amorphous SiO2/HfO2 with an oxide layer of 75% Yb and 25% Rb / ML-r²SCAN (remark: a learned potential made the glass; this method failed a lab check; the HfO2 is largely crystalline) / V_t shift -0.760 V
amorphous SiO2/HfO2 with an oxide layer of 75% Y and 25% Pb / ML-r²SCAN (remark: a learned potential made the glass; this method failed a lab check; the HfO2 is largely crystalline) / V_t shift -0.564 V
amorphous SiO2/HfO2 with an oxide layer of 75% Mo and 25% Sn / ML-r²SCAN (remark: a learned potential made the glass; this method failed a lab check; the HfO2 is largely crystalline) / V_t shift -0.230 V
amorphous SiO2/HfO2 with an oxide layer of 75% Nd and 25% Ca / ML-r²SCAN (remark: a learned potential made the glass; this method failed a lab check; the HfO2 is largely crystalline) / V_t shift -0.693 V
amorphous SiO2/HfO2 with an oxide layer of B / ML-r²SCAN (remark: a learned potential made the glass; this method failed a lab check; the HfO2 is largely crystalline) / V_t shift -0.140 V
amorphous SiO2/HfO2 stack with an oxide layer whose cations are 50% aluminum and 50% sodium / ML-r²SCAN (remark: a learned potential made the glass; this method failed a lab check; the HfO2 is largely crystalline) / V_t shift -0.846 V
amorphous SiO2/HfO2 stack with an oxide layer whose cations are 50% strontium and 50% rubidium / ML-r²SCAN (remark: a learned potential made the glass; this method failed a lab check; the HfO2 is largely crystalline) / V_t shift -1.732 V
amorphous SiO2/HfO2 with an oxide layer of 75% In and 25% Ac / ML-r²SCAN (remark: a learned potential made the glass; this method failed a lab check; the HfO2 is largely crystalline) / V_t shift -0.323 V
amorphous SiO2/HfO2 stack with an oxide layer whose cations are 75% gallium and 25% rubidium / ML-r²SCAN (remark: a learned potential made the glass; this method failed a lab check; the HfO2 is largely crystalline) / V_t shift -0.564 V
amorphous SiO2/HfO2 stack with an oxide layer whose cations are 75% rubidium and 25% europium / ML-r²SCAN (remark: a learned potential made the glass; this method failed a lab check; the HfO2 is largely crystalline) / V_t shift -1.808 V
amorphous SiO2/HfO2 stack with an oxide layer whose cations are 50% gallium and 50% manganese / ML-r²SCAN (remark: a learned potential made the glass; this method failed a lab check; the HfO2 is largely crystalline) / V_t shift -0.148 V
amorphous SiO2/HfO2 stack with an oxide layer whose cations are 75% magnesium and 25% beryllium / ML-r²SCAN (remark: a learned potential made the glass; this method failed a lab check; the HfO2 is largely crystalline) / V_t shift -0.259 V
amorphous SiO2/HfO2 with an oxide layer of 75% Mg and 25% Zr / ML-r²SCAN (remark: a learned potential made the glass; this method failed a lab check; the HfO2 is largely crystalline) / V_t shift -0.279 V
amorphous SiO2/HfO2 with a mixed-oxide dipole layer (50% Ga, 50% Nb, 3.6×10¹⁴ cations/cm²) / ML-r²SCAN (remark: a learned potential made the glass; this method failed a lab check; the HfO2 is largely crystalline) / V_t shift 0.001 V
amorphous SiO2/HfO2 stack with an oxide layer whose cations are 75% promethium and 25% gallium / ML-r²SCAN (remark: a learned potential made the glass; this method failed a lab check; the HfO2 is largely crystalline) / V_t shift -0.436 V
amorphous SiO2/HfO2 stack with an oxide layer whose cations are 75% zirconium and 25% phosphorus / ML-r²SCAN (remark: a learned potential made the glass; this method failed a lab check; the HfO2 is largely crystalline) / V_t shift -0.179 V
amorphous SiO2/HfO2 stack with an oxide layer whose cations are 75% uranium and 25% titanium / ML-r²SCAN (remark: a learned potential made the glass; this method failed a lab check; the HfO2 is largely crystalline) / V_t shift -0.231 V
amorphous SiO2/HfO2 stack with an oxide layer whose cations are 50% barium and 50% tantalum / ML-r²SCAN (remark: a learned potential made the glass; this method failed a lab check; the HfO2 is largely crystalline) / V_t shift -0.784 V
amorphous SiO2/HfO2 stack with an oxide layer whose cations are 75% lutetium and 25% tungsten / ML-r²SCAN (remark: a learned potential made the glass; this method failed a lab check; the HfO2 is largely crystalline) / V_t shift -0.121 V
amorphous SiO2/HfO2 stack with an oxide layer whose cations are 75% niobium and 25% thallium / ML-r²SCAN (remark: a learned potential made the glass; this method failed a lab check; the HfO2 is largely crystalline) / V_t shift -0.426 V
amorphous SiO2/HfO2 stack with an oxide layer whose cations are 50% cerium and 50% polonium / ML-r²SCAN (remark: a learned potential made the glass; this method failed a lab check; the HfO2 is largely crystalline) / V_t shift -0.709 V
amorphous SiO2/HfO2 stack with an oxide layer whose cations are 50% lead and 50% beryllium / ML-r²SCAN (remark: a learned potential made the glass; this method failed a lab check; the HfO2 is largely crystalline) / V_t shift -0.553 V
amorphous SiO2/HfO2 stack with an oxide layer whose cations are 50% neodymium and 50% promethium / ML-r²SCAN (remark: a learned potential made the glass; this method failed a lab check; the HfO2 is largely crystalline) / V_t shift -0.577 V
amorphous SiO2/HfO2 stack with an oxide layer whose cations are 75% ytterbium and 25% barium / ML-r²SCAN (remark: a learned potential made the glass; this method failed a lab check; the HfO2 is largely crystalline) / V_t shift -0.629 V